Estimates, from a fitted model

Table. ML-estimated coefficient of thermal expansion [10⁻⁶/K].
MgTl2O4 | 8.2
YBr2 | 24.1
Rb3N | 39.9
YNiSb2 | 14.1
SrAl2Sn2O8 | 5.6
W0.3V0.7 [Im-3m] | 7.3
Ba2P6O11 | 17.5
In0.25Ga0.75As | 6.2